Predictions of a model fitted to DFT for materials that may not exist (not first-principles results).

[ML-r2SCAN meta-GGA] TiCuGe (F4̄3m): bare plasma frequency ω_pl = 3.11 eV
[ML-r2SCAN meta-GGA] La2PtGe2 (I41/amd): bare plasma frequency ω_pl = 2.06 eV